Machine-learning estimates (not calculations)

We ran ML-r²SCAN on ScCoRuSi₂ [I4̄m2] and found that its imaginary part of the interband dielectric function at 0.75 eV is 29.1.
When NiSc₂O₄ [Imma] is calculated with ML-r²SCAN+U, the elastic tensor component C44 is 84.6 GPa.
We ran ML-r²SCAN on a V_W⁰ center in WTe₂SO₁₂ [P1̄] (μ_W at the W-rich limit) and found that its net moment change is 0.23 Bohr magnetons.
When La3ScSb2 [Immm] is calculated with ML-r²SCAN+rVV10, the smallest principal plasma frequency is 1.83 eV.